Machine-learning estimates, not calculations

estimated HSE06 predicts that a pair made of a C substitutional on O and a Fe interstitial defect (C_{O}–Fe_{i}) in baddeleyite-type hafnia has a binding energy (positive if they attract) (Fermi level at mid-gap) of 1.77 eV.